Machine-learning estimates, not calculations

ML-predicted r2SCAN+rVV10 gives MgSiAs2(101) with a TbAs(100) overlayer (remark: this method failed a lab check: work of separation) a work of separation of 0.9 J/m².